junction between In0.25Al0.5Ga0.25N and In0.0625Al0.8125Ga0.125N, pseudomorphic on ZnO(10−10) by ML-HSE06+SOC (remark: this method failed a lab check) => hole barrier from the first layer into the second 0.25 eV
W2Lu2O9 [#120], Mg at an interstitial site by an ML model of the study of a defect (r2SCAN, against HSE06's band edges) (remark: further charges may be stable) => defect's formation energy in mid-gap, under the growth that favours it -0.38 eV
In2ZnSe4 [#82] by ML-DFT-r2SCAN => predicted band gap 1.47 eV
FeRhGe [P21/m] by ML-DFT-r2SCAN => plasma frequency 3.36 eV
AgY electrode on HfO2 by ML-DFT-r2SCAN (remark: a learned potential made the glass; this method failed a lab check) => effective work function 3.32 eV
BiGeS4 [P21212] by ML-r2SCAN and r2SCAN+rVV10 => static permittivity 18.2
C12H8MnN8 [#4] by ML-DFT-HSE06 => predicted band gap 3.32 eV
Ag2BeSiTe4 [I-42m], (001) surface, from the bulk band edges by ML-DFT-r2SCAN => ionization energy 4.29 eV
Pb in contact with AlGaAs2(001) by ML-DFT-r2SCAN => interface energy 0.64 J/m²
In8Ti5O5 [#123] by ML-DFT-r2SCAN => shear modulus 28.8 GPa
ZrBa3O5 [#71] by ML-DFT-r2SCAN => shear modulus 44.8 GPa
indium germanium silicon oxide glass (Ge/(In+Ge+Si) = 0.23, Si/(In+Ge+Si) = 0.11) by ML-r2SCAN+rVV10 (remark: a learned potential made the glass) => Young's modulus 95 GPa